formula, system, functional, solution energy E_sol (elemental solute reference) [eV]
W, Sc at infinite dilution, ML-r2SCAN meta-GGA, 0.17